Calculated results with some random noise added

Formula, Case, Theory, Binding energy (positive if they attract) (Be_Ga(-1) + Ti_Ga(0) → Be_Ga–Ti_Ga(-1)) [eV]
β-Ga2O3, nearest-neighbour configuration of one Be atom in place of a host Ga atom and Ti on the Ga sublattice, approximate HSE06, 0.03